Machine-learning estimates, not calculations

Compound	Space group	Case	Functional	Result
ferroelectric orthorhombic HfO2	-	Zr_Hf-Nb_Hf pair	ML-estimated DFT-HSE06	pairing energy for Nb_Hf′ + Zr_Hf^× -> (Nb_Hf–Zr_Hf)′ (energy released on pairing) 0.01 eV
alpha-quartz SiO2	P3221	As on Si's site next to P on O's site	ML-predicted DFT-HSE06	pairing energy for As_Si^• + P_O^•• -> (As_Si–P_O)^••• (energy released on pairing) 0.18 eV
4H-SiC	P63mc	As on C's site next to interstitial H	ML-predicted DFT-HSE06	pairing energy for neutral defects (energy released on pairing) 2.71 eV
rutile TiO2	P4_2/mnm	vanadium interstitial defect next to bromine at the oxygen position	estimated DFT-HSE06	pairing energy for Br_O^••• + vanadium_i^••• -> (Br_O–vanadium_i)^•••••• (energy released on pairing) -0.26 eV
wurtzite ZnO	-	Nb_Zn-Hf_Zn pair	ML-predicted DFT-HSE06	pairing energy for neutral defects (energy released on pairing) -0.37 eV
wurtzite GaN	-	K_i-C_N pair	ML-DFT-HSE06	pairing energy for C_N^× + K_i^• -> (C_N–K_i)^• (energy released on pairing) 0.26 eV
InGaZnO4	P2/m	V_Zn-Ge_In pair, ordered alloy structure	ML-predicted DFT-HSE06	pairing energy for neutral defects (energy released on pairing) 2.32 eV
zircon-type HfSiO4	-	I_O-Cd_Si pair	ML-predicted DFT-HSE06	pairing energy for Cd_Si′′ + I_O^• -> (Cd_Si–I_O)′ (energy released on pairing) 1.62 eV